Rough figures, taken from calculations and perturbed at random

wurtzite GaN, defect pair of gallium-site tin and gallium-site cadmium | approximate HSE06 | transition level above valence band (+1/0) -0.24 eV
wurtzite ZnO (P6₃mc, #186), defect pair of oxygen-site sulfur and zinc-site magnesium | approximate HSE06 | transition level above valence band (+2/0) 0.08 eV
baddeleyite-type HfO₂, defect pair of hafnium-site strontium and hafnium-site magnesium | approximate HSE06 (remark: the host may rearrange around Mg_Hf–Sr_Hf(0); the host may rearrange around Mg_Hf–Sr_Hf(-2)) | transition level above valence band (0/-2) 1.64 eV
theta-Al₂O₃, defect pair of aluminum-site magnesium and aluminum-site magnesium | approximate HSE06 | transition level above valence band (+1/0) 0.65 eV